Values estimated by a neural network for possibly hypothetical materials (not simulated directly).

compound, symmetry, case, theory, remark, result
hexagonal Hf2HgTe(10-10) surface, "P63/mmc, hexagonal", -, ML-r²SCAN, -, specific surface energy 0.8 J/m^2
NbTa2C2, Immm, (010) surface, ML-r²SCAN, -, electron work function 3.9 eV
gold (111) coating on orthorhombic perovskite-type calcium stannate (001), -, -, ML-r2SCAN+rVV10 with HSE06 band edges, -, electron injection barrier 1.3 eV
Li2SnSe3, C2/m, (110) surface, ML-r2SCAN+rVV10, -, specific surface energy 0.5 J/m^2
monoclinic CrH5O6(131) surface, "C2/m, monoclinic", -, ML-r²SCAN, -, r2SCAN Ead(NH3) -1.1 eV
hexagonal CrN2, "P6422, hexagonal", -, ML-r²SCAN, -, total (electronic + ionic) dielectric constant 30
zinc oxide (0001) contacted by dizirconium silicide, -, -, ML-r²SCAN, -, areal energy density of the interface -4.3 J/m^2
amorphous As25Se11Te64, -, -, ML-r2SCAN+rVV10, a learned potential made the glass, mass density 5.4 g cm⁻³
gallium phosphide (001) contacted by titanium nitride, -, -, ML-r²SCAN, -, areal energy density of the interface 1.8 J/m^2
pyrochlore Dy2O7Sn2, -, -, ML-r²SCAN, without LO-TO splitting, top zone-centre optical mode 754 1/cm
a-AlO1.29N0.14 on a silicon substrate, -, -, ML-r2SCAN with hybrid band edges, a learned potential made the glass; this method failed a lab check, conduction band offset ΔEc (positive if lower in Si) 1.4 eV
tetragonal Cu2Sb2Zr(1112) surface, "I4/mmm, tetragonal", -, ML-r²SCAN, -, electron work function 4.4 eV